Machine-learning estimates, not calculations

A Li(Sc)-N(O) pair in cubic Sc2O3 was studied in surrogate HSE06 (remark: shallow levels aren't counted), where its ε(1-/2-) − E_v equals 2.83 eV.

Interstitial H next to interstitial Mn in α-Al2O3 (R-3c) was studied in ML-predicted HSE06 (remark: shallow levels aren't counted), where its ε(2+/1+) − E_v equals 4.46 eV.

Within ML-HSE06, a Li(Mo)-Co(i) pair in 2H-MoS2 (remark: shallow levels aren't counted) is found to have an ε(0/1-) − E_v of 0.31 eV.

A C(S)-Y(W) pair in 2H-WS2 (P6_3/mmc) was studied in ML-predicted HSE06 (remark: shallow levels aren't counted), where its ε(0/1-) − E_v equals 0.47 eV.